These calculated values have been blurred a little, so none is exact

Q: What does approximate HSE06 give for the Pd_Si-H_i pair in diamond cubic Si (space group Fd-3m)?
A: The defect-pair binding energy for Pd_Si(-1) + H_i(+1) → Pd_Si–H_i(0) is 1.49 eV.

Task: estimate the approximate HSE06 result for La substituting for Hf and Ba occupying one Hf site on neighbouring sites in monoclinic HfO2.
Answer: binding energy with the Fermi level at mid-gap -0.15 eV

Q: What does approximate HSE06 give for a F_O substitution next to zinc in place of one aluminum atom in α-Al2O3?
A: The binding energy, neutral complex from neutral partners is 8.13 eV.

Q: What does approximate HSE06 give for Ta on Hf's site next to Y on Hf's site in Hf0.5Zr0.5O2 in hafnia's polar orthorhombic form, with Hf and Zr in alternate (001) planes (remark: the host may rearrange around Y_Hf(+1))?
A: The pair binding energy for a Fermi level at the host's own trapped hole's level is -0.03 eV.

Task: estimate the approximate HSE06 result for substitutional Ca on the Zr sublattice next to substitutional Cl on the O sublattice in m-ZrO2 (remark: the host may rearrange around Ca_Zr–Cl_O(+1); the host may rearrange around Ca_Zr(0)).
Answer: association energy for Ca_Zr(0) + Cl_O(+1) → Ca_Zr–Cl_O(+1) 0.65 eV

Task: estimate the approximate HSE06 result for a vacancy on the O sublattice as a nearest neighbour of one C atom in place of a host O atom in α-quartz SiO2 (remark: the host may rearrange around C_O–v_O(+4); C_O–v_O(+4) may not be converged).
Answer: pair binding energy at total charge +4 -2.64 eV

Task: estimate the approximate HSE06 result for a nearest-neighbor pair of Ge replacing a Ga atom and Ca on the Ga site in beta-Ga2O3 (space group C2/m).
Answer: binding energy of the 0 complex 0.8 eV

Task: estimate the approximate HSE06 result for the Al_Si-Y_Hf pair in hafnon, HfSiO4.
Answer: binding energy (attraction positive) for Al_Si(0) + Y_Hf(-1) → Al_Si–Y_Hf(-1) 0.09 eV